However they are worded, all statements below give machine-learned estimates of the named method's results, not calculations or measurements. Some random noise has been added.

Checked the ML-r2SCAN meta-GGA segregation energy (minimum dopant energy over interface sites minus its energy within the semiconductor) for substitutional Sb at the Ge(100) face beneath a layer of V (remark: an idealized interface) and got -1.47 eV.
As for one Ru atom in an interstitial position at the plane of contact between Os and Si(111) (remark: an idealized interface), the segregation energy per dopant atom with ML-r2SCAN meta-GGA comes out at -2.2 eV.
In ML-r2SCAN meta-GGA, the energy of segregation (dopant at the optimal interface site minus dopant in the semiconductor) associated with the Cu_i defect at the junction of BaGe and Si(100) (remark: an idealized interface) is -0.8 eV.
Checked the ML-r2SCAN meta-GGA segregation energy (dopant energy at the best interface site minus that inside the semiconductor) for B occupying one Si site at the junction of CuGa$_{2}$ and Si(111) (remark: an idealized interface) and got about -0.50 eV.
Evaluating the segregation energy per dopant atom for Al at an interstitial site at the interface between Ca$_{0.8}$Ge$_{0.2}$O$_{1.2}$ and SiGe(100) (remark: an idealized interface; a learned potential made the glass) with ML-r2SCAN meta-GGA gives about -3.9 eV.
For substitutional As on the Si site sitting between the HfSn film and the Si(100) surface (remark: an idealized interface), the dopant segregation energy (best interface site relative to the semiconductor interior, negative if the interface is preferred) at the ML-r2SCAN meta-GGA level of theory is -1.0 eV.
Result for an interstitial W atom at the Si(110) face beneath a layer of W (bcc) (remark: an idealized interface), ML-r2SCAN meta-GGA level, dopant segregation energy: about -2.39 eV.
With ML-r2SCAN meta-GGA, the interface segregation energy (lowest-energy interface site minus semiconductor bulk site) for Pd$_{2}$Ga on Si(110) with one W atom in an interstitial position at the interface (remark: an idealized interface) is -2.84 eV.
For an interface between YCu$_{2}$ (relaxed from COD 2310298) and Si(111) containing one Co atom in an interstitial position (remark: an idealized interface), the solute segregation energy (energy with the dopant at its preferred interface site less that with it in the semiconductor) expected from ML-r2SCAN meta-GGA is -1.8 eV.
The table lists the ML-r2SCAN meta-GGA bulk-to-interface segregation energy for Te at a site normally held by Si at the Pb/Si(100) interface (remark: an idealized interface) as -2.7 eV.
Q: What is the ML-r2SCAN meta-GGA bulk-to-interface transfer energy (dopant energy at the best interface site minus that in the semiconductor) for an extra Mn atom between lattice sites at the buried interface of EuSi$_{2}$-covered Si(100) (remark: an idealized interface)? A: -2.5 eV.
With the ML-r2SCAN meta-GGA functional, the segregation energy (energy change on moving the dopant from inside the semiconductor to its most stable interface site) for the Ta_i defect at the LaIr$_{5}$/Si(111) interface (remark: an idealized interface) works out to -2.3 eV.
For N at an interstitial site at the boundary between Si(100) and a film of CaBi$_{2}$ (remark: an idealized interface), the segregation energy per atom (most stable interface position minus a position inside the semiconductor) expected from ML-r2SCAN meta-GGA is about -2.1 eV.
For a system consisting of the Pt_i defect sitting between the Nb$_{5}$Si$_{3}$ film and the SiGe(100) surface (remark: an idealized interface), the ML-r2SCAN meta-GGA interfacial segregation energy is -2.1 eV.
With exchange and correlation described by ML-r2SCAN meta-GGA, the segregation energy for In occupying one Si site at the interface that Si(111) forms with TiGe$_{2}$ (remark: an idealized interface) is -1.6 eV.
The entry for the Zr$_{5}$Si$_{3}$/Si(111) interface with a single vanadium interstitial (remark: an idealized interface) records the ML-r2SCAN meta-GGA interface segregation energy (referenced to the dopant inside the semiconductor, negative if the best interface site attracts it) as about -3.0 eV.
